Estimated by a model fitted to DFT

With estimated HSE06, we obtain for interstitial Li beside a Cu_i interstitial in α-quartz SiO2 (remark: shallow levels aren't counted) a thermodynamic +3/+2 level above the valence band of 0.89 eV.
Calculations on La on Al's site next to interstitial Na in wurtzite AlN (space group P63mc) with surrogate HSE06 yield a binding energy (positive if they attract) (La_Al(0) + Na_i(-1) → La_Al–Na_i(-1)) of 0.74 eV.
With ML-predicted HSE06, we obtain for the nearest-neighbour pair of one Bi atom in place of a host Si atom and O occupying one Si site in 3C-SiC (space group F-43m) (remark: shallow levels aren't counted) a +2/+1 transition level relative to the CBM (downward) of 1.87 eV.
Calculations on the 1NN complex of interstitial Ge with Sb on the Ge sublattice in diamond-cubic Ge (space group Fd-3m) with estimated HSE06 (remark: shallow levels aren't counted) yield a location of ε(+3/+1) above the valence band edge of 0.14 eV.
Calculations on a complex of Mg in place of one Ce atom and P at a Ce site in ceria (CeO2) with surrogate HSE06 (remark: shallow levels aren't counted) yield a +3/+2 level, VBM-referenced of 0.43 eV.
Calculations on Se(O) diffusing via V(O) in charge state 0 in θ-Al2O3 with ML-HSE06 yield an energy barrier for diffusion (excluding formation) of 4.44 eV.
With ML-predicted HSE06, we obtain for Cu on Hf's site next to N on O's site in monoclinic HfO2 a binding energy of the +1 complex of 3.05 eV.
Calculations on N at a site normally held by As adjacent to one Mn atom in place of a host B atom in zinc-blende BAs with ML-predicted HSE06 yield a fixed-charge binding energy (q = -1) of 1.22 eV.
Calculations on interstitial Li beside Te replacing a Si atom in silicon with ML-HSE06 yield a binding energy (Fermi level at the valence band's top) of -0.74 eV.
With estimated HSE06, we obtain for one W atom in place of a host Sn atom with Ag occupying one Sn site as its nearest neighbour in cassiterite (SnO2) (remark: shallow levels aren't counted) a ε(+2/+1) above the valence band maximum of 0.18 eV.
With ML-estimated HSE06, we obtain for Mn on Si's site next to a vacancy of N in orthorhombic Si2N2O a binding energy (attraction positive) for Mn_Si(-1) + v_N(0) → Mn_Si–v_N(-1) of 2.76 eV.
Calculations on a complex of one Br atom in place of a host N atom and interstitial Li at nearest-neighbour separation in β-Si3N4 with estimated HSE06 yield a fixed-charge binding energy (q = -1) of 1.33 eV.
With ML-predicted HSE06, we obtain for an extra, interstitial Li atom beside As on the C site in cubic diamond (C) (remark: shallow levels aren't counted) an energy of the +1/0 transition above the valence band top of 2.81 eV.
Calculations on substitutional tantalum on the gallium sublattice next to a V_Ga vacancy in wurtzite GaN with ML-predicted HSE06 yield a binding energy of the +1 complex of 1.88 eV.
Calculations on vacancy-mediated niobium diffusion in Pt (space group Fm-3m) (fcc, on Pt's site, paired with a vacancy of Pt) with ML-predicted r2SCAN yield an activation energy for migration of 1.38 eV.
Calculations on the F interstitial, q = +1 in AlAs (space group F-43m) (zinc-blende) with ML-estimated r2SCAN yield a migration enthalpy of 1.55 eV.
With estimated HSE06, we obtain for the Ga_In-Re_Ga complex in InGaZnO4 (space group P2/m) (an ordered alloy) (remark: shallow levels aren't counted) a thermodynamic charge transition level (+3/+2) from the valence band of 1.78 eV.
Calculations on a complex of lanthanum in place of one gallium atom and silicon on the arsenic site in zinc-blende GaAs with ML-predicted HSE06 yield a neutral-state association energy of 0.17 eV.
Calculations on substitutional aluminum on the molybdenum sublattice paired with nitrogen substituting for sulfur in 2H-MoS2 (space group P63/mmc) with ML-estimated HSE06 (remark: shallow levels aren't counted) yield a ε(-1/-2) − E_V of 0.63 eV.
With ML-HSE06, we obtain for Ta substituting for In immediately neighbouring a single In vacancy in bixbyite In2O3 (space group Ia-3) (remark: shallow levels aren't counted) a transition level above valence band (+2/-1) of 1.45 eV.
Calculations on a complex of carbon substituting for oxygen and a chromium atom at an interstitial site in cubic Sc2O3 (space group Ia-3) with ML-estimated HSE06 (remark: shallow levels aren't counted) yield a transition level below conduction band (-1/-2) of 0.64 eV.
Calculations on substitutional Lu on the B site adjacent to an interstitial B atom in cubic BN with ML-predicted HSE06 yield a binding energy with the Fermi level at mid-gap of 0.68 eV.
Calculations on Ni migration by the interstitial mechanism in GaSb (space group F-43m) (zinc-blende, charge +2) with ML-r2SCAN yield an activation energy for migration of 0.62 eV.
With ML-estimated HSE06, we obtain for Se on O's site next to Y on Zr's site in Hf0.5Zr0.5O2 in hafnia's polar orthorhombic form, with Hf and Zr in alternate (001) planes a binding energy for Se_O(+2) + Y_Zr(-1) → Se_O–Y_Zr(+1) of 0.53 eV.
With surrogate HSE06, we obtain for the In_Ga-Te_O pair in β-Ga2O3 (space group C2/m) (remark: shallow levels aren't counted) a thermodynamic charge transition level (+4/+2) from the valence band of 0.85 eV.
With ML-estimated r2SCAN, we obtain for Al migration by the vacancy mechanism in ZrO2 (space group P21/c) (monoclinic, on Zr's site, paired with a vacancy of Zr, charge -5) a migration barrier of 2.2 eV.
Calculations on the first-neighbour pair formed by H at an interstitial site and interstitial Mn in zinc-blende ZnS with estimated HSE06 yield a defect-pair binding energy for H_i(+1) + Mn_i(+2) → H_i–Mn_i(+3) of -0.64 eV.
Calculations on lutetium migration by the vacancy mechanism in TiO2 (space group I41/amd) (anatase, on Ti's site, paired with a vacancy of Ti, charge -5) with ML-HSE06 yield a diffusion barrier of 2.43 eV.
With surrogate HSE06, we obtain for the -3 state of Nb substituting Y and migrating via a Y vacancy in bixbyite Y2O3 a migration enthalpy of 2.94 eV.
Calculations on the Ca_W-W_i complex in 2H-WS2 with ML-HSE06 yield a pair binding energy at total charge 0 of 2.52 eV.
Calculations on substitutional nitrogen on the oxygen sublattice paired with interstitial potassium in rutile GeO2 with ML-predicted HSE06 yield a defect-pair binding energy for N_O(-1) + K_i(+1) → N_O–K_i(0) of 0.64 eV.
Calculations on an O atom occupying a F site beside N replacing a F atom in fluorite CaF2 with estimated HSE06 (remark: shallow levels aren't counted) yield a transition level above valence band (0/-1) of 4.15 eV.